ML estimates for real and hypothetical materials (not first-principles results).

Cu2BiH2F8 (C2/m) by ML-r2SCAN+U => predicted energy gap 0.69 eV
Li (110)/LiTaO3 (10−10) by ML-r2SCAN+rVV10 (remark: this method failed a lab check) => W_sep 1.36 J/m^2